Machine-learning estimates, not calculations

According to ML-predicted HSE06, Mn on La's site next to Ta on La's site in rhombohedral LaAlO3 (R-3c) has a binding energy (positive if they attract) (Mn_La(-1) + Ta_La(+2) → Mn_La–Ta_La(+1)) of 0.6 eV.

According to ML-predicted HSE06, vacancy-mediated Nb diffusion on the Al sublattice in θ-alumina (C2/m, no. 12) (singly negative) has a migration barrier of 2.85 eV.

According to ML-estimated HSE06, As on N's site next to Sn on Si's site in β-Si3N4 (P63/m) has a binding energy (positive if they attract) (between neutral defects) of 0.09 eV.

According to surrogate HSE06, C migration by the interstitial mechanism in YOF (R-3m) (rhombohedral, charge 0) has a migration barrier of 1.69 eV.

At the surrogate HSE06 level, the Co_i-Li_i associate in beta-gallium oxide (C2/m, no. 12) (remark: shallow levels aren't counted) shows a transition level below conduction band (+3/+2) of 2.05 eV.

According to ML-estimated r2SCAN, Mo migration by the interstitial mechanism in AlAs (F-43m) (zinc-blende, charge +1) has a migration barrier of 1.37 eV.

At the estimated r2SCAN level, vacancy-mediated Ga diffusion on the C sublattice in rock-salt tantalum carbide (Fm-3m, no. 225) shows a migration barrier of 5.84 eV.

According to ML-predicted HSE06, the O_As-Va_As associate in CuAu-type InGaAs2 (an ordered alloy) has a binding energy (positive if they attract) (O_As(+1) + v_As(+1) → O_As–v_As(+2)) of 0.09 eV.

According to ML-estimated r2SCAN, Mn_i migration in bixbyite yttrium oxide (Ia-3, no. 206) (singly positive) has a migration barrier of 0.84 eV.

At the ML-estimated HSE06 level, C on O's site next to interstitial F in HfZrO4 (Pc) (an ordered alloy) shows a binding energy (positive if they attract) (C_O(+5) + F_i(-1) → C_O–F_i(+4)) of 2.12 eV.

At the ML-estimated HSE06 level, the Be_In-Ga_In associate in InP (indium phosphide) shows a binding energy (positive if they attract) (Be_In(-1) + Ga_In(0) → Be_In–Ga_In(-1)) of -0.06 eV.

According to ML-predicted HSE06, Sn on Hf's site next to interstitial Fe in monoclinic HfO2 (P21/c) has a binding energy (positive if they attract) (Sn_Hf(-2) + Fe_i(0) → Sn_Hf–Fe_i(-2)) of 0.39 eV.

According to ML-estimated r2SCAN, vacancy-mediated Nb diffusion on the Zn sublattice in ZnTe (zinc telluride) (doubly negative) has a migration barrier of 1.55 eV.

At the ML-estimated r2SCAN level, W_i migration in orthorhombic yttrium fluoride (Pnma, no. 62) (net charge 0) shows a migration barrier of 1.22 eV.

According to estimated HSE06, the Be_In-Ga_In associate in bixbyite indium oxide (Ia-3, no. 206) has a binding energy (positive if they attract) (Fermi level at the conduction band's bottom) of -0.01 eV.

At the surrogate HSE06 level, the Mo_Sn-Va_Sn associate in tetragonal tin monoxide shows a binding energy (positive if they attract) (between neutral defects) of 2.13 eV.

According to surrogate HSE06, the Bi_Si-Va_Si associate in 4H-silicon carbide (remark: shallow levels aren't counted) has a transition level above valence band (-2/-3) of 2.64 eV.

According to ML-HSE06, Ti migration by the interstitial mechanism in GaN (P63mc) (wurtzite, charge 0) has a migration barrier of 1.9 eV.

According to estimated HSE06, the Cr_i-Ni_i associate in Si (silicon) has a binding energy (positive if they attract) (Cr_i(+1) + Ni_i(0) → Cr_i–Ni_i(+1)) of 0.22 eV.

According to ML-estimated HSE06, vanadium (V, which isn't a vacancy) on C's site next to interstitial Cl in C (Fd-3m) (remark: shallow levels aren't counted) has a transition level above valence band (+2/+1) of 0.98 eV.

According to ML-predicted HSE06, the F_Ge-Va_Ge associate in Ge (germanium) has a binding energy (positive if they attract) (between neutral defects) of 3.47 eV.

According to ML-estimated r2SCAN, Al_i migration in monoclinic zirconia (P21/c, no. 14) (triply positive) has a migration barrier of 2.24 eV.

At the ML-estimated HSE06 level, the O_As-Fe_i associate in cubic boron arsenide shows a binding energy (positive if they attract) (Fermi level at mid-gap) of 1.3 eV.

According to ML-predicted r2SCAN, vacancy-mediated Cd diffusion on the Ti sublattice in rock-salt titanium carbide (Fm-3m, no. 225) has a migration barrier of 4.82 eV.